# Learned estimates of DFT results (not calculations)

formula & space group & system & theory & remark & result \\
\hline
AlO2H(100) covered by DyCl3(001) & - & - & ML-r2SCAN+rVV10 with HSE06 band edges & 4f levels left out & CBO (DyCl3 − AlO2H) -3.7 eV \\
VRhIn & P63/mmc, no. 194 & - & ML-r2SCAN & - & volume-normalised absorption cross-section of a small spherical particle in water over 700–1350 nm 3.8 μm²/μm³ \\
C5H11AtN2OS & P-1 & - & ML-r2SCAN & - & r2SCAN band gap without spin-orbit coupling 3.2 eV \\
Y6Sn3TeSe2 & C2/m & - & ML-r2SCAN+rVV10 & - & single-crystal elastic constant C33 101 GPa \\
C9Na8N2O7S & P-1, no. 2 & - & ML-r2SCAN + spin-orbit coupling & - & valence-band spin splitting 0.0 meV \\
Zr3Rh2Mn3 & P-62m & - & ML-r2SCAN & - & imaginary permittivity ε″ at 633 nm 22 \\
NaGaSnP2 & R3m, no. 160 & - & ML-r2SCAN+rVV10 shifted to the HSE06 gap & - & index of refraction along c at a wavelength of 589 nm 3.3 \\
Al3In3Ga2P8 & P-43m, no. 215 & phosphorus antisite on the gallium site, growth conditions giving the lowest defect formation energy & ML-r2SCAN with HSE06 band edges & further charges may be stable & defect formation energy of the +2 charge state for EF at the valence band edge -0.4 eV \\
Y2CoPtAl4 & I-4m2, no. 119 & - & ML-r2SCAN & - & Young's modulus 135 GPa \\
Cs3Rb2NpO6 & C2/m & - & ML-r2SCAN shifted to the HSE06 gap & - & birefringence Δn at long wavelengths 0.017 \\
Y3PdAu2In3 & P-62m, no. 189 & - & ML-r2SCAN & - & universal anisotropy index A^U 1.0 \\
SrB2H6 & R3m & - & ML-r2SCAN+rVV10 shifted to the HSE06 gap & - & Δn at 589 nm 0.06 \\
K2NaMn(CN)6 & P21/c, no. 14 & - & ML-r2SCAN & - & E_ZPE 90 meV atom⁻¹ \\
C6H8SrO10Se2 & P-1, no. 2 & - & ML-r2SCAN+rVV10 & - & Debye temperature 332 K \\
LiAg3Sc4S8 & R-3m, no. 166 & - & ML-r2SCAN + spin-orbit coupling & - & spin-splitting parameter α of the valence band 0.000 eV Å \\
MgRu3 & Pm-3m & - & ML-r2SCAN & - & magnitude of the spin polarization at the Fermi level 11 % \\
GaTiO4 & I41md & - & ML-r2SCAN+U shifted to the HSE06 gap & - & n at 589 nm 2.6 \\
Gd2TaNbO8 & P321 & - & ML-r2SCAN & - & hole polaron effective mass 7 mₑ \\
Cu2Ti2O5 & Cm, no. 8 & - & ML-r2SCAN & - & mean phonon frequency 339 cm^-1 \\
Ca3Cu2Sb2P2 & C2/m & - & ML-r2SCAN+rVV10 & - & ρλ product along the best axis 56 ×10⁻¹⁶ Ω m² \\
CaMg2Ga2N4 & P3m1, no. 156 & - & ML-HSE06 & - & reflectance R (hν < Eg) 0.15 \\
sodium lanthanum oxide & R-3m, no. 166 & - & ML-r2SCAN & - & cohesive energy of the solid 5.5 eV atom⁻¹ \\
NaLuSiO4 & P1, no. 1 & - & ML-r2SCAN & - & density of states effective mass of holes 9 mₑ \\
Ca3PdF8 & C222, no. 21 & 300 K & ML-r2SCAN+U & - & median relaxation time of heat-carrying phonons 6 ps \\
PdGeS3 & C2/m, no. 12 & fluorine-for-sulfur substitution & ML-r2SCAN+rVV10 with HSE06 band edges & further charges may be stable & (0/1+) defect level below the bottom of the conduction band 0.8 eV \\
Ag2NiGaF7 & Imma & - & ML-r2SCAN+U & - & hydrostatic bulk modulus 86 GPa \\
CaVAs4O12 & C2/c & - & ML-r2SCAN+U & - & Debye temperature from the mean phonon frequency 774 K \\
Ca2ZnSe2S & Cmc21, no. 36 & vacancy on the sulfur sublattice, growth conditions giving the lowest defect formation energy & ML-r2SCAN with HSE06 band edges & further charges may be stable & defect formation energy of the +2 charge state for EF at the valence band edge -1.2 eV \\
CuZrTe3 & P21/m, no. 11 & - & ML-r2SCAN+rVV10 & - & reflectance at a wavelength of 450 nm 35 % \\
TcTe2 & R3m & - & ML-r2SCAN and r2SCAN+rVV10 & - & refractive index 4.1 \\
CoPSeS3 & C2/m & - & ML-r2SCAN+rVV10 shifted to the HSE06 gap & - & α_dir(589 nm) 1 per μm \\
K4SnSe3 & I4/mcm, no. 140 & - & ML-r2SCAN+rVV10 & - & single-crystal elastic constant C44 10 GPa \\